Machine-learning estimates, not calculations

According to ML-HSE06, Be on Si's site next to interstitial Cr in 3C-SiC (space group F-43m) (remark: shallow levels aren't counted) has a (+/0) charge transition level below the CBM of 1.13 eV.
At the ML-HSE06 level, the Mg–K complex (Mg_Ge–K_i) in α-quartz GeO2 (space group P3121, No. 152) shows a binding energy (energy cost of separating the pair) for (Mg_Ge–K_i)[+] from Mg_Ge[0] + K_i[+] of 1.25 eV.
According to ML-predicted r2SCAN, As migration by the vacancy mechanism in ZrSiO4 (space group I41/amd) (zircon-type, on O's site, paired with a vacancy of O, charge -1) has a migration barrier of 3.9 eV.
According to estimated HSE06, the P–H complex (P_O–H_i) in rhombohedral LaAlO3 (space group R-3c, No. 167) has a binding energy (energy cost of separating the pair) for (P_O–H_i)[8+] from P_O[7+] + H_i[+] of -0.79 eV.
According to ML-HSE06, the Nb–vacancy complex (Nb_Cu–V_Cu) in Cu2O (space group Pn-3m, No. 224) has a binding energy (energy cost of separating the pair) for Fermi energy at the valence band edge of 1.16 eV.
According to estimated r2SCAN, Fe migration by the vacancy mechanism in GaAs (space group F-43m) (zinc-blende, on Ga's site, paired with a vacancy of Ga, charge -5) has a migration barrier of 1.89 eV.
At the surrogate HSE06 level, the Ca–W complex (Ca_Ga–W_Ga) in GaN shows a binding energy (energy cost of separating the pair) for neutral pair from neutral constituents of 3.11 eV.
At the ML-HSE06 level, the vacancy–Co complex (V_Hf–Co_i) in HfZrO4 (space group Pc, No. 7) (an ordered alloy) shows a binding energy (energy cost of separating the pair) for neutral pair from neutral constituents of 7.36 eV.